Rough figures, taken from calculations and perturbed at random.

When substitutional F on the O site neighboring substitutional N on the O site in hexagonal lanthana (P-3m1) (remark: the host may rearrange around F_O–N_O(+5); F_O–N_O(+5) may not be converged) is treated with approximate HSE06, the metastable charge-state transition level (5+/4+) referenced to the VBM is about 1.20 eV.
For substitutional C on the O site neighboring substitutional La on the Zr site in ordered Hf0.5Zr0.5O2 (Pc, chemically ordered alloy) (remark: the host may rearrange around C_O–La_Zr(+3)), the metastable charge-state transition level (4+/3+) referenced to the VBM at the approximate HSE06 level of theory is 2.1 eV.
Question: For Ga on Ti's site next to Mg on Ti's site in rutile TiO2 (P42/mnm) (remark: sensitive to the host's soft mode; Ga_Ti–Mg_Ti(0) may not be converged), what is the metastable charge-state transition level (0/1-) referenced to the VBM in approximate HSE06? Answer: 0.83 eV.
Density functional theory with approximate r²SCAN puts the metastable charge-state transition level (2-/3-) referenced to the VBM for substitutional Ta on the Zr site neighboring the O vacancy in monoclinic zirconium dioxide (P2_1/c) at about 5.00 eV.
Within the approximate r²SCAN approximation, the metastable charge-state transition level (1-/2-) referenced to the VBM for La on Hf's site next to Sn on Hf's site in monoclinic HfO2 (P21/c) takes the value 4.42 eV.
Using approximate HSE06, we find that the metastable charge-state transition level (0/1-) referenced to the VBM for substitutional Hf on the In site neighboring a native O interstitial in bixbyite indium(III) oxide is about 1.90 eV.
For substitutional Al on the Hf site neighboring substitutional Mg on the Hf site in m-hafnia, approximate r²SCAN gives the metastable charge-state transition level (2-/3-) referenced to the VBM as 1.26 eV.
The approximate r²SCAN value of the metastable charge-state transition level (0/1-) referenced to the VBM for substitutional Li on the Zn site neighboring the O vacancy in wurtzite zinc(II) oxide is about 1.5 eV.
If approximate r²SCAN is used for substitutional F on the O site neighboring the O vacancy in ferroelectric orthorhombic hafnia, the resulting metastable charge-state transition level (2-/3-) referenced to the VBM is about 4.2 eV.
